Approximate values: calculated results with some random noise added.

Question: For Se substituting for Ge or Si at the Si0.75Ge0.25/Si(110) heterointerface (1.19 × 10¹⁴ atoms per square centimeter) (remark: the alloy is an ordered stand-in), what is the energy on the substitutional site in the first atomic layer of Si relative to the main interface site in approximate DFT-r2SCAN? Answer: about 0.05 eV.
The site energy when replacing germanium in the second atomic layer of Si0.5Ge0.5, with the main interface site taken as zero for interstitial Br at the Si0.5Ge0.5/Si(110) interface (1.19 × 10¹⁴ atoms per square centimeter) (remark: another sort of site lies lower; the alloy is an ordered stand-in), according to approximate DFT-r2SCAN, is about -0.24 eV.
For the energy on the Si site in the first atomic layer of Si0.75Ge0.25 relative to the main interface site of Bi substituting for Ge or Si at the Si/Si0.75Ge0.25(001) interface (1.66 × 10¹⁴ atoms per square centimeter) (remark: the alloy is an ordered stand-in), approximate DFT-r2SCAN yields about 0.02 eV.
Going by approximate DFT-HSE06, the relative energy of the interface interstitial (main interface site as zero) for an interstitial copper atom at the interface of In0.5Al0.5P grown on (001)-oriented In0.5Ga0.5P (1.55 × 10¹⁴ atoms per square centimeter) should be 0.01 eV.
For Zn substituting for Ge or Si at the Si0.75Ge0.25/Si(001) heterointerface (1.69 × 10¹⁴ atoms per square centimeter) (remark: the alloy is an ordered stand-in), approximate DFT-r2SCAN gives the energy change on moving the impurity from the main interface site to a substitutional site in the third atomic layer of Si as 0.2 eV.
